Machine-learning estimates, not calculations

crystal; functional; work of separation [J/m²]
I4/mmm MoSi2(101) on P4/mcc TaTe4(100); ML-r2SCAN+rVV10; 1.02